A fitted model's guesses for possibly hypothetical materials (not calculations)

amorphous Si64Al31Sr5 oxide / ML-HSE (remark: a learned potential made the glass) / estimated Eg including tail states: 5.76 eV
MgIr2 on c-BN(001) / ML-r²SCAN with HSE06 band edges (remark: this method failed a lab check) / ΦBn: 3.68 eV
Mg6AmGa(BO3)6 (R-3), (11-20) surface, from the bulk band edges / ML-HSE / valence band maximum below the vacuum level: 6.12 eV
InNHCl (R-3m, rhombohedral) / ML-HSE / estimated band gap: 2.90 eV